Rough figures, taken from calculations and perturbed at random

When Sc on Hf's site next to Ta on Hf's site in monoclinic HfO2 is calculated with approximate HSE06, the energy lowering upon pairing, Sc_Hf(-1) + Ta_Hf(-1) → Sc_Hf–Ta_Hf(-2) is -0.23 eV. When substitutional N on the O sublattice next to a vacancy on the O site in α-Al2O3 is calculated with approximate HSE06, the binding energy (attraction positive) for N_O(0) + v_O(+2) → N_O–v_O(+2) is 0.38 eV. When the N_Si-Pt_Si pair in silicon is calculated with approximate HSE06, the charge-neutral pair binding energy is 1.68 eV.